These notes report only estimates from a machine-learned model of what the named methods would give, not calculations or measurements. Some random noise has been added.

The entry for the NiAl(110)/Ni2B(112) stack with S at a dose of 7.1e14 cm^-2 between the layers (remark: not checked against measurements) records the surrogate r²SCAN interfacial work of separation as 1.0 J/m^2.
Question: For the TiN(001)/CoSi(110) stack with H at a coverage of 1/2 ML between the layers (remark: not checked against measurements), what is the work of separation in surrogate r²SCAN? Answer: 0.3 J/m^2.
For a system consisting of Au(111) in contact with B-terminated NbB2(0001) across an interface containing O at 0.62 monolayer coverage (remark: this method has passed no lab check, and failed one on pairs that react), the surrogate r2SCAN+rVV10 work of separation is about 0.38 J/m^2.
With the surrogate r2SCAN+rVV10 functional, the work of adhesion (energy per area to part the interface into relaxed surfaces, leaving the impurity where the energy is lower) for the Pt(001)/IrO2(110) interface after the addition of 9.0e14 atoms/cm² of B (remark: this method has passed no lab check, and failed one on pairs that react) works out to 3.4 J/m^2.
The short answer is that the surrogate r2SCAN+rVV10 interfacial work of separation for a layer of V(110) on a substrate of V-terminated V2AlC(0001) with B at a dose of 6.1e14 cm^-2 sandwiched between them (remark: this method has passed no lab check, and failed one on pairs that react) is about 6.1 J/m^2.
For a system consisting of a layer of Mo(110) on a substrate of LaScO3(100) with 0.42 ML of F sandwiched between them (remark: this method failed a lab check: a work of adhesion's change between two substrates), the surrogate r2SCAN+rVV10 relaxed work of adhesion is 1.9 J/m^2.
The work of separation that surrogate r2SCAN+rVV10 assigns to Pt(111)/polar orthorhombic hafnia-type ZrO2(210) with a sheet density of 8.6e14 O atoms per cm² between film and substrate (remark: this method failed a lab check: a work of adhesion's change between two substrates) is 1.1 J/m^2.
For reference, the surrogate r²SCAN interfacial work of separation for a layer of Pd(001) on a substrate of MoC(10-10) with 4.1e14 Si atoms per square centimetre sandwiched between them (remark: not checked against measurements) is 2.25 J/m^2.
Checked the surrogate r²SCAN relaxed interfacial work of separation for IrSi(011) coated with Au(001), with N at a dose of 6.8e14 cm^-2 at the boundary (remark: not checked against measurements) and got 1.19 J/m^2.
If you need the relaxed work of separation (impurity left on the energetically preferred surface) for the Ag(111)/MoB(112) interface with 12.1 atoms of S per square nanometre (remark: this method has passed no lab check, and failed one on pairs that react), surrogate r2SCAN+rVV10 gives about 0.9 J/m^2.
For the Bi(0001)/tungsten carbide-type TaN(10-10) boundary decorated with a sheet density of 4.0e14 N atoms per cm² (remark: this method has passed no lab check, and failed one on pairs that react), the separation energy per unit area (after relaxation, impurity kept on the side that minimizes the energy) at the surrogate r2SCAN+rVV10 level of theory is about 0.5 J/m^2.
In the surrogate r2SCAN+rVV10 description of Ir(111) bonded to MoB2(10-14) with Cl at a dose of 4.3e14 cm^-2 in between (remark: this method has passed no lab check, and failed one on pairs that react), the relaxed separation energy per unit area is about 1.1 J/m^2.
The relaxed interfacial work of separation that surrogate r²SCAN assigns to Cu(001) on TiSi-terminated Ti5Si3(0001) with 5.2 atoms of S per square nanometre between them (remark: not checked against measurements) is about 1.5 J/m^2.
Entry for Pb(001) on WO2(111) with 1.33 ML of Cr where the two meet (remark: not checked against measurements): surrogate r²SCAN impurity-modified work of separation = 1.4 J/m^2.
Going by surrogate r2SCAN+rVV10, the relaxed film-substrate work of separation for an overlayer of Bi(0001) on Ti-terminated TiB2(0001) with 8.7 atoms of O per square nanometre at the buried interface (remark: this method has passed no lab check, and failed one on pairs that react) should be 0.5 J/m^2.
Evaluating the relaxed interfacial work of separation for W2C(111) coated with Mo(110), with 6.1e14 atoms/cm² of C at the boundary (remark: not checked against measurements) with surrogate r²SCAN gives about 4.5 J/m^2.
What does surrogate r2SCAN+rVV10 give for the work of separation after relaxation of Rh(111) on baddeleyite-type ZrO2(-111) with 3/4 ML of Cr between them (remark: this method failed a lab check: a work of adhesion's change between two substrates)? about 2.2 J/m^2.
For the Al(001)/rutile-type TiO2(110) interface after the addition of 1.4e15 N atoms per square centimetre (remark: this method failed a lab check: a work of adhesion's change between two substrates), surrogate r2SCAN+rVV10 gives the separation energy per unit area (after relaxation, impurity kept on the side that minimizes the energy) as 1.9 J/m^2.
